Surrogate-model predictions

[ML-predicted r2SCAN+rVV10] P213 PdGa(100) on R-3m SrNiF6(10-10) (remark: this method failed a lab check: work of separation): work of separation = 1.72 J/m²
[ML-predicted r2SCAN+rVV10] Pm-3m ScPt(110) on Im-3m W(110): work of separation = 4.54 J/m²
[ML-predicted r2SCAN+rVV10] RuO2(110) [P42/mnm]/TbTe(100) [Fm-3m]: work of separation = 2.92 J/m²
[ML-predicted r2SCAN+rVV10] Cmcm ScSi(010) on Pm-3m PdCu3(110): work of separation = 3.59 J/m²
[ML-predicted r2SCAN+rVV10] Ba2Nb5O9(001) [P4/mmm]/YPtSb(100) [F-43m] (remark: this method failed a lab check: work of separation): work of separation = 1.01 J/m²
[ML-predicted r2SCAN+rVV10] Sb(0001) [R-3m]/MgS(100) [Fm-3m] (remark: this method failed a lab check: work of separation): work of separation = 0.33 J/m²
[ML-predicted r2SCAN+rVV10] ScRh3(111) [Pm-3m]/NbGe2(0001) [P6222]: work of separation = 4.47 J/m²
[ML-predicted r2SCAN+rVV10] Os(0001) on KTaO3(110) (cubic perovskite structure) (remark: this method failed a lab check: a work of adhesion's change between two substrates): work of separation = 1 J/m²